Estimates from a network trained on simulations (not simulated directly).

1. samarium aluminate in Pnma, no. 62, temp. 300 K: ML-r2SCAN+U lattice thermal conductivity along the c axis 9.8 W/(m·K)
2. aluminum antimonate in Cm, no. 8, temp. 300 K: ML-r²SCAN lattice thermal conductivity along the c axis 29.9 W/(m·K)
3. Na₉Ce₃Y₄In₂Se₁₈ in P2/m, no. 10, temp. 300 K: ML-r2SCAN+rVV10 lattice thermal conductivity along the c axis 1.06 W/(m·K)
4. lanthanum orthotellurate in P2₁/c, no. 14, temp. 300 K: ML-r²SCAN lattice thermal conductivity along the c axis 2.68 W/(m·K)
5. La₂MgHfO₆ in P4̄2m, no. 111, temp. 300 K: ML-r²SCAN lattice thermal conductivity along the c axis 3.8 W/(m·K)
6. BaMg₃(P₂O₇)₂ in P2₁/c, no. 14, temp. 300 K: ML-r²SCAN lattice thermal conductivity along the c axis 3.30 W/(m·K)
7. Zn₂BaF₆ in P3̄1m, no. 162, temp. 300 K: ML-r²SCAN lattice thermal conductivity along the c axis 1.99 W/(m·K)
8. BaCrTeO6 in C2, at 300 K: ML-r²SCAN lattice thermal conductivity along the c axis 2.66 W/(m·K)
9. Ba2YAg5S6 in C2/m, at 300 K: ML-r²SCAN lattice thermal conductivity along the c axis 0.61 W/(m·K)
10. FeP2O6 in C2/m, at 300 K: ML-r2SCAN+U lattice thermal conductivity along the c axis 2.96 W/(m·K)
11. RbNi₂(BO₃)Br₂ in R32, no. 155, temp. 300 K: ML-r²SCAN lattice thermal conductivity along the c axis 0.68 W/(m·K)
12. Cs₂Na₂GeO₄ in P1̄, no. 2, temp. 300 K: ML-r²SCAN lattice thermal conductivity along the c axis 0.92 W/(m·K)
13. molybdenum triselenide in Pnma, no. 62, temp. 300 K: ML-r2SCAN+rVV10 lattice thermal conductivity along the c axis 2.18 W/(m·K)
14. RbCa₂Ge₂S₅ in Immm, no. 71, temp. 300 K: ML-r²SCAN lattice thermal conductivity along the c axis 0.99 W/(m·K)
15. CsHoSe₂ in P2₁/c, no. 14, temp. 300 K: ML-r2SCAN+rVV10 lattice thermal conductivity along the c axis 1.28 W/(m·K)
16. Dy₃GaSb₂Se₂S₇ in Cmmm, no. 65, temp. 300 K: ML-r²SCAN lattice thermal conductivity along the c axis 1.29 W/(m·K)
17. Y₂FeRuO₇ in Imma, no. 74, temp. 300 K: ML-r2SCAN+U lattice thermal conductivity along the c axis 2.83 W/(m·K)
18. Zn₄SSe₃ in R3m, no. 160, temp. 300 K: ML-r2SCAN+rVV10 lattice thermal conductivity along the c axis 15.2 W/(m·K)
19. Sr₂SnSe₄ in P2₁/m, no. 11, temp. 300 K: ML-r2SCAN+rVV10 lattice thermal conductivity along the c axis 0.54 W/(m·K)
20. Y₄MnOSe₆ in P4/nmm, no. 129, temp. 300 K: ML-r²SCAN lattice thermal conductivity along the c axis 0.67 W/(m·K)
21. Li2HfSe3 in C2/m, at 300 K: ML-r²SCAN lattice thermal conductivity along the c axis 1.28 W/(m·K)
22. K4Na2Mn3Se6 in P-1, at 300 K: ML-r2SCAN+rVV10 lattice thermal conductivity along the c axis 0.95 W/(m·K)
23. Rb2CeH4I2 in C2/m, at 300 K: ML-r2SCAN+rVV10 lattice thermal conductivity along the c axis 0.78 W/(m·K)
24. MgHgS2 in C2, at 300 K: ML-r2SCAN+rVV10 lattice thermal conductivity along the c axis 1.26 W/(m·K)
25. Sc₂TiO₅ in Pmmn, no. 59, temp. 300 K: ML-r²SCAN lattice thermal conductivity along the c axis 7.3 W/(m·K)
26. NdMgSbO in P4/nmm, at 300 K: ML-r²SCAN lattice thermal conductivity along the c axis 2.83 W/(m·K)
27. FeWO3 in P21/c, at 300 K: ML-r2SCAN+U lattice thermal conductivity along the c axis 5.7 W/(m·K)
28. Mg4ZnCd3Te8 in P212121, at 300 K: ML-r2SCAN+rVV10 lattice thermal conductivity along the c axis 3.7 W/(m·K)
29. MgNi₂O₃ in Cc, no. 9, temp. 300 K: ML-r²SCAN lattice thermal conductivity along the c axis 31.8 W/(m·K)
30. copper germanate in C2/c, no. 15, temp. 300 K: ML-r2SCAN+U lattice thermal conductivity along the c axis 8.4 W/(m·K)
31. germanium ditelluride in P2₁/c, no. 14, temp. 300 K: ML-r2SCAN+rVV10 lattice thermal conductivity along the c axis 0.54 W/(m·K)
32. Zn₂CaO₄ in C2/m, no. 12, temp. 300 K: ML-r2SCAN+U lattice thermal conductivity along the c axis 6.4 W/(m·K)